Estimates, from a fitted model

For each compound: ML-estimated energy of formation [eV/atom]; ML-estimated bulk modulus [GPa]; ML-estimated total thermal conductivity [W/(cm K)]
Zr$_{2}$Si$_{3}$: -0.83, 139, 0.241
In$_{0.98}$Sb$_{0.02}$: -0.04, 41.0, 0.487
PrO$_{3}$ [Pm$\bar{3}$m]: -2.32, 126, 0.0460
CuAsS$_{5}$H$_{3}$: -0.18, 23.0, 0.0183
La$_{3}$Tb$_{2}$Sb$_{5}$: -1.31, 61, 0.0210
CaAg$_{3}$: -0.21, 62, 0.92
Cr$_{2.04}$Se$_{1.5}$S$_{1.5}$: -0.82, 65, 0.0311
AsSeF: -0.97, 18.3, 0.0190
Rb$_{2}$SnCl$_{4.85}$I$_{1.15}$: -1.58, 12.2, 0.0062
PdPb$_{0.282}$Ba$_{0.658}$O$_{2}$: -1.59, 86, 0.0209
Al$_{3}$Tb: -0.46, 75, 0.375
Pb$_{2}$Fe: 0.16, 64, 0.078
Si$_{3}$Au$_{5}$: -0.04, 131, 0.303
SrIn [Fd$\bar{3}$m]: -0.50, 29.7, 0.158
Sr2OF2: -3.76, 77, 0.0390
AlGaAs$_{2}$O$_{8}$: -2.04, 35.4, 0.0483
Ba$_{7}$Nd$_{2}$Pb$_{3}$O$_{16}$: -2.58, 94, 0.0115
beryllium ferrite (BeFe$_{2}$O$_{4}$): -2.08, 194, 0.099
Ba$_{4}$Tl$_{4}$Se$_{3}$S$_{7}$: -1.21, 31.2, 0.0052
FeAg$_{2}$SnSe$_{4}$: -0.31, 48.0, 0.0072
GdSI: -2.05, 27.4, 0.0130
LaNb$_{3}$Cl$_{18}$: -1.59, 13.3, 0.0078
Mo3N4: -0.44, 308, 0.189
Tb$_{5}$Sb$_{3}$: -1.14, 69, 0.053
Cu$_{3}$CF$_{7}$: -1.65, 32.4, 0.0084
Mo$_{0.28}$Au$_{2.72}$ [Immm]: 0.10, 155, 0.239
BiTeF: -1.13, 35.5, 0.0108
TmW: 0.10, 116, 0.211
YbInO$_{3}$: -2.86, 172, 0.087
rhodium monophosphide (RhP): -0.71, 192, 0.154
PdSe$_{4}$: -0.15, 23.8, 0.0415
Cs$_{2}$HgBr$_{3}$Cl: -1.54, 10.6, 0.00372